Estimates for ideal, clean interfaces

* SnO (001) [P4/nmm]/CaF2 (110) [Fm-3m]: ML-r²SCAN+rVV10 ideal work of separation (W_sep) 0.3 J m-2
* Ti2O (01-11) [P-3m1]/LaPt2 (111) [Fd-3m]: ML-r²SCAN+rVV10 ideal work of separation (W_sep) 2.7 J m-2
* CoAl (110) [Pm-3m]/TiS3 (001) [P21/m]: ML-r²SCAN+rVV10 (remark: this method failed a lab check: work of separation) ideal work of separation (W_sep) 1.5 J m-2
* BeTe (100) [F-43m]/ZrSe3 (001) [P21/m]: ML-r²SCAN+rVV10 ideal work of separation (W_sep) 0.4 J m-2
* P63/mmc Ta3AlC2(0001) on P4/mbm Nb3Si2(110): ML-r²SCAN+rVV10 ideal work of separation (W_sep) 4.7 J m-2
* KAlF4 (001) [P4/mbm]/MgS (100) [Fm-3m]: ML-r²SCAN+rVV10 ideal work of separation (W_sep) 0.2 J m-2
* ZnRh2O4 (100) [Fd-3m]/CsF (100) [Fm-3m]: ML-r²SCAN+rVV10 ideal work of separation (W_sep) 1.1 J m-2
* Pm-3m RuAl(111) on P63/mmc Os(0001): ML-r²SCAN+rVV10 ideal work of separation (W_sep) 4.8 J m-2
* Pm-3m LaCd(100) on P-421m BaTe3(001): ML-r²SCAN+rVV10 (remark: this method failed a lab check: work of separation) ideal work of separation (W_sep) 2.6 J m-2
* Zr(0001) on PdSi(111) (MnP structure): ML-r²SCAN+rVV10 (remark: this method has passed no lab check, and failed one on pairs that react) separation work 3.9 J m-2
* InVO4 (010) [Cmcm]/MgPSe3 (0001) [R-3]: ML-r²SCAN+rVV10 ideal work of separation (W_sep) 0.2 J m-2
* WC (10-10) [P-6m2]/Mn3Ga (001) [I4/mmm]: ML-r²SCAN+rVV10 ideal work of separation (W_sep) 4.4 J m-2
* PtSb (10-10) [P63/mmc]/La (111) [Fm-3m]: ML-r²SCAN+rVV10 ideal work of separation (W_sep) 2.5 J m-2
* I4/mcm Mo5Si3(100) on Pnma Sr2Si(100): ML-r²SCAN+rVV10 (remark: this method failed a lab check: work of separation) ideal work of separation (W_sep) 2.1 J m-2
* BaSe (100) [Fm-3m]/CdAs2 (110) [I4122]: ML-r²SCAN+rVV10 ideal work of separation (W_sep) 0.8 J m-2
* NaBiO3 (0001) [R-3]/LiNbO2 (0001) [P63/mmc]: ML-r²SCAN+rVV10 ideal work of separation (W_sep) 1.8 J m-2
* Zr5Te6 (10-10) [P-3m1]/KErS2 (0001) [R-3m]: ML-r²SCAN+rVV10 (remark: this method failed a lab check: work of separation) ideal work of separation (W_sep) 0.3 J m-2
* ZrB2 (10-11) [P6/mmm]/TiRe (100) [Pm-3m]: ML-r²SCAN+rVV10 ideal work of separation (W_sep) 5.7 J m-2
* MgPSe3 (0001) [R-3]/4H SiC (0001)A: ML-r²SCAN+rVV10 ideal work of separation (W_sep) 0.9 J m-2
* Ir(001) on TiAl-ended Ti3AlN(111) (antiperovskite structure): ML-r²SCAN+rVV10 (remark: this method has passed no lab check, and failed one on pairs that react) separation work 6.5 J m-2
* PrB6 (111) [Pm-3m]/RuAl (100) [Pm-3m]: ML-r²SCAN+rVV10 ideal work of separation (W_sep) 4.3 J m-2
* ScB12 (110) [Fm-3m]/NiSi3P4 (102) [I-42m]: ML-r²SCAN+rVV10 (remark: this method failed a lab check: work of separation) ideal work of separation (W_sep) 3.1 J m-2
* SrSnO3 (101) [Pnma]/BaWO4 (001) [I41/a]: ML-r²SCAN+rVV10 ideal work of separation (W_sep) 0.9 J m-2
* Zr5Al3C (10-10) [P63/mcm]/BaMoO4 (001) [I41/a]: ML-r²SCAN+rVV10 (remark: this method failed a lab check: work of separation) ideal work of separation (W_sep) 1.1 J m-2